Surrogate-model predictions

LiTaO3 (R3c), Ni migration by the interstitial mechanism, rhombohedral, charge +3; surrogate HSE06; hopping barrier for long-range diffusion 1.8 eV
HfO2, Fe on Hf moving with a neighbouring V_Hf in charge state 0, monoclinic; ML-HSE06; energy barrier for diffusion (excluding formation) 3.24 eV
SiC (F-43m), rhenium migration by the vacancy mechanism, 3C, on C's site, paired with a vacancy of C, charge -1; ML-HSE06; migration barrier 4.43 eV
Y3Al5O12 (Ia-3d), vanadium migration by the interstitial mechanism, garnet, charge +3; surrogate r²SCAN; migration barrier 1.14 eV
litharge-type SnO, interstitial Cu atoms in charge state +2; ML-estimated r2SCAN; diffusion barrier 0.73 eV
zinc-blende ZnS, Ti atom at an interstitial site in charge state +1; estimated HSE06; migration barrier 1.25 eV
HfSiO4, C_O–V_O pair with charge +2, zircon-type; surrogate r2SCAN; hopping barrier for long-range diffusion 2.22 eV
InGaAs2, mobile interstitial Co with charge 0, ordered zinc-blende; ML-predicted HSE06; migration barrier 0.26 eV
diamond, La interstitial, q = +1; ML-predicted HSE06; activation energy for migration 3.24 eV
YOF (R-3m), Ca in interstitial configuration with charge +2, rhombohedral; ML-r2SCAN; kinetic barrier to long-range diffusion 1.53 eV
AlAs, Ca interstitial [+2], zinc-blende; surrogate r2SCAN; migration barrier 1.51 eV
GaN, Ti in interstitial configuration with charge +4, wurtzite; ML-predicted r2SCAN; activation energy for migration 1.77 eV
rock-salt MgO, mobile interstitial As with charge +1; ML-HSE06; migration barrier 1.17 eV
Al2O3 (C2/m), Nb hopping via vacancies, θ-phase, on Al's site, paired with a vacancy of Al, charge -1; surrogate r2SCAN; kinetic barrier to long-range diffusion 2.82 eV
BAs, Ta_B + V_B complex with charge +2, zinc-blende; ML-estimated r2SCAN; kinetic barrier to long-range diffusion 3.98 eV
ZrSiO4, interstitially diffusing S [0], zircon-type; surrogate r2SCAN; migration enthalpy 0.49 eV